Estimated by a model fitted to DFT

compound  space group  system  functional  remark  result
diamond-cubic germanium  Fd-3m  C(i) diffusion, 2- charge state  surrogate DFT-r2SCAN  -  migration barrier 0.62 eV
wurtzite gallium nitride  P63mc  lithium replacing gallium complexed with an interstitial oxygen atom  ML-predicted DFT-HSE06  shallow levels aren't counted  transition level ε(0/1+) measured from the VBM 0.5 eV
bixbyite indium oxide  Ia-3  lanthanum replacing indium complexed with tantalum replacing indium  estimated DFT-HSE06  -  E_b (E_F = E_v + E_g/2, > 0 is attractive) 0.18 eV
monoclinic hafnium oxide  P21/c  interstitial vanadium diffusion, 3+ charge state  surrogate DFT-r2SCAN  -  migration barrier 2.6 eV
alpha-alumina  -  beryllium replacing aluminum complexed with tin replacing aluminum  ML-predicted DFT-HSE06  shallow levels aren't counted  transition level ε(0/1+) measured from the VBM 0.69 eV
C-type yttrium oxide  -  phosphorus replacing yttrium complexed with an oxygen interstitial  ML-predicted DFT-HSE06  -  E_b (P(Y)²⁺ + O(i)¹⁺ -> (P(Y)-O(i))³⁺, > 0 is attractive) -0.06 eV
cubic scandium oxide  Ia-3  fluorine replacing oxygen complexed with an interstitial manganese atom  surrogate DFT-HSE06  -  E_b (neutral pair from neutral constituents, > 0 is attractive) 0.92 eV
4H-SiC  P63mc  Be on Si's site next to Te on Si's site  surrogate DFT-HSE06  shallow levels aren't counted  transition level ε(2-/0) measured from the VBM 3.03 eV
zincblende indium phosphide  F-43m  calcium replacing indium complexed with silicon replacing indium  ML-estimated DFT-HSE06  -  E_b (neutral pair from neutral constituents, > 0 is attractive) 1.76 eV
monoclinic gallium oxide  -  aluminum replacing gallium complexed with silicon replacing oxygen  ML-predicted DFT-HSE06  -  E_b (Al(Ga)⁰ + Si(O)⁵⁺ -> (Al(Ga)-Si(O))⁵⁺, > 0 is attractive) 0.22 eV
monoclinic ZrO2  P21/c  K on Zr's site next to interstitial O  ML-predicted DFT-HSE06  -  E_b (K(Zr)³⁻ + O(i)²⁻ -> (K(Zr)-O(i))⁵⁻, > 0 is attractive) -0.31 eV
rocksalt magnesium oxide  -  boron replacing magnesium complexed with rhenium replacing magnesium  ML-estimated DFT-HSE06  shallow levels aren't counted  transition level ε(0/1+) measured from the VBM 4.82 eV